Estimates for ideal, clean interfaces

compound & method & remark & ideal work of separation [J/m2] \\
\hline
molybdenum(110)/ditantalum boride (101) stack & ML-predicted r²SCAN+rVV10 & this method has passed no lab check, and failed one on pairs that react & 4.92 \\
TiAlN2(001) [rock salt (100)]/triiron silicide (100) stack & ML-predicted r²SCAN+rVV10 & - & 5.25 \\
calcium magnesium nitride (0001)/boron subphosphide (0001) stack & ML-predicted r²SCAN+rVV10 & - & 1.95 \\
scandium monogermanide (111)/zirconium monotelluride (10-10) stack & ML-predicted r²SCAN+rVV10 & - & 0.78 \\